Surrogate-model predictions

| Crystal | Method | Remark | Result |
|---|---|---|---|
| CuZn(110) coating on BeAl<sub>2</sub>O<sub>4</sub>(100) (olivine structure) | estimated r²SCAN+rVV10 | this method failed a lab check: a work of adhesion's change between two substrates | interface separation energy 1.3 J/m2 |
| LiB<sub>3</sub>O<sub>5</sub>(100) covered by YMg(110) | estimated r²SCAN+rVV10 | this method failed a lab check: work of separation | work of separation per unit area 1.2 J/m2 |